Within an ML model of a dielectric-dependent hybrid + spin-orbit coupling, the potassium niobate/Ba0.5Pb0.5Zr0.75Ti0.25O3 heterojunction grown on LaIn0.5Lu0.5O3(001) (remark: this method failed a lab check) is found to have an electron barrier from the first layer into the second of 1.27 eV.
the barium stannate/yttrium indium oxide heterojunction grown on Ba0.5Pb0.5SnO3(001) was studied in an ML model of a dielectric-dependent hybrid + spin-orbit coupling (remark: this method failed a lab check), where its electron barrier from the first layer into the second equals 2.08 eV.
Within an ML model of a dielectric-dependent hybrid + spin-orbit coupling, the lead hafnate/strontium hafnate heterojunction grown on BiScO3(001) (remark: this method failed a lab check) is found to have an electron barrier from the first layer into the second of 1.74 eV.
β-Al0.25Ga1.75O3/β-Al1.25In0.25Ga0.5O3 on β-Al0.5In0.25Ga1.25O3(010) was studied in an ML model of a dielectric-dependent hybrid + spin-orbit coupling (remark: this method failed a lab check), where its electron barrier from the first layer into the second equals 0.50 eV.
the β-Ga1.75Al0.25O3/β-Ga2O3 heterojunction grown on β-Al1.5Lu0.5Se3(010) was studied in an ML model of a dielectric-dependent hybrid + spin-orbit coupling (remark: this method failed a lab check), where its electron barrier from the first layer into the second equals -0.26 eV.
the β-Ga2O3/β-In0.5Al0.5GaO3 heterojunction grown on β-Al0.25In0.25Ga1.5O3(001) was studied in an ML model of a dielectric-dependent hybrid + spin-orbit coupling (remark: this method failed a lab check), where its electron barrier from the first layer into the second equals 0.03 eV.
Within an ML model of a dielectric-dependent hybrid + spin-orbit coupling, the Pb0.5Sr0.5TiO3/Sr0.5Pb0.5Sn0.75Ge0.25O3 heterojunction grown on KTaO3(001) (remark: this method failed a lab check) is found to have an electron barrier from the first layer into the second of -0.12 eV.
the Na0.5K0.5NbO3/Ba0.5Sr0.5Hf0.25Ti0.75O3 heterojunction grown on NaTaO3(001) was studied in an ML model of a dielectric-dependent hybrid + spin-orbit coupling (remark: this method failed a lab check), where its electron barrier from the first layer into the second equals 0.56 eV.
the β-Ga1.25Al0.75O3/β-In0.5Al1.5O3 heterojunction grown on β-Ga2O3(001) was studied in an ML model of a dielectric-dependent hybrid + spin-orbit coupling (remark: this method failed a lab check), where its electron barrier from the first layer into the second equals 0.18 eV.
Within an ML model of a dielectric-dependent hybrid + spin-orbit coupling, PbTiO3/KSbO3 on CaHfO3(001) (remark: this method failed a lab check) is found to have an electron barrier from the first layer into the second of -2.21 eV.
the yttrium scandate/Sr0.5Pb0.5Zr0.75Ti0.25O3 heterojunction grown on KNbO3(001) was studied in an ML model of a dielectric-dependent hybrid + spin-orbit coupling (remark: this method failed a lab check), where its electron barrier from the first layer into the second equals -2.23 eV.
PbHf0.25Ge0.75O3/La0.5Bi0.5Al0.25Sc0.75O3 on LSAT(001) was studied in an ML model of a dielectric-dependent hybrid + spin-orbit coupling (remark: this method failed a lab check), where its electron barrier from the first layer into the second equals 0.65 eV.
Within an ML model of a dielectric-dependent hybrid + spin-orbit coupling, SrHfO3/PbZrO3 on PrScO3(001) (remark: this method failed a lab check) is found to have an electron barrier from the first layer into the second of -1.75 eV.
β-AlIn0.25Ga0.75O3/β-In0.25Ga1.75O3 on β-Al0.75Ga1.25O3(001) was studied in an ML model of a dielectric-dependent hybrid + spin-orbit coupling (remark: this method failed a lab check), where its electron barrier from the first layer into the second equals -0.73 eV.
AgTaO3/SrZr0.5Hf0.5O3 on GdScO3(001) was studied in an ML model of a dielectric-dependent hybrid + spin-orbit coupling (remark: this method failed a lab check), where its electron barrier from the first layer into the second equals 1.85 eV.
Within an ML model of a dielectric-dependent hybrid + spin-orbit coupling, the silver tantalate/potassium tantalate heterojunction grown on GdScO3(001) (remark: this method failed a lab check) is found to have an electron barrier from the first layer into the second of -0.15 eV.
the barium stannate/BaSn0.25Hf0.75O3 heterojunction grown on LaInO3(001) was studied in an ML model of a dielectric-dependent hybrid + spin-orbit coupling (remark: this method failed a lab check), where its electron barrier from the first layer into the second equals 3.33 eV.
Within an ML model of a dielectric-dependent hybrid + spin-orbit coupling, β-Al1.5Ga0.5O3/β-Al1.5In0.5O3 on β-AlIn0.25Ga0.75O3(−201) (remark: this method failed a lab check) is found to have an electron barrier from the first layer into the second of -0.23 eV.
Within an ML model of a dielectric-dependent hybrid + spin-orbit coupling, the β-Ga1.5Al0.5O3/β-Al1.25In0.25Ga0.5O3 heterojunction grown on β-In0.5Ga1.5O3(010) (remark: this method failed a lab check) is found to have an electron barrier from the first layer into the second of 0.31 eV.
the La0.5Bi0.5Sc0.5In0.5O3/Pb0.5Ba0.5SnO3 heterojunction grown on K0.5Ag0.5Ta0.25Sb0.75O3(001) was studied in an ML model of a dielectric-dependent hybrid + spin-orbit coupling (remark: this method failed a lab check), where its electron barrier from the first layer into the second equals -1.65 eV.
the Pb0.5Ca0.5GeO3/sodium antimonate heterojunction grown on SrTiO3(001) was studied in an ML model of a dielectric-dependent hybrid + spin-orbit coupling (remark: this method failed a lab check), where its electron barrier from the first layer into the second equals 0.01 eV.
Within an ML model of a dielectric-dependent hybrid + spin-orbit coupling, BiAl0.75Sc0.25O3/La0.5Bi0.5AlO3 on LaAlO3(001) (remark: this method failed a lab check) is found to have an electron barrier from the first layer into the second of 0.29 eV.
Within an ML model of a dielectric-dependent hybrid + spin-orbit coupling, β-Al1.5In0.5O3/β-Al0.5Ga1.5O3 on β-AlGaO3(001) (remark: this method failed a lab check) is found to have an electron barrier from the first layer into the second of -0.33 eV.
Within an ML model of a dielectric-dependent hybrid + spin-orbit coupling, the LaSc0.25Ga0.75O3/potassium tantalate heterojunction grown on BaSnO3(001) (remark: this method failed a lab check) is found to have an electron barrier from the first layer into the second of -2.38 eV.